formula  symmetry  theory  remark  result
Mg2NF(101) [I4_1/amd]/CuRhO2(10-14) [R-3m] stack  -  ML-r2SCAN+rVV10  this method failed a lab check  work of separation 1.9 J/m²
SnF2·2H2O  I-4m2  ML-r2SCAN+rVV10  -  shear modulus 9 GPa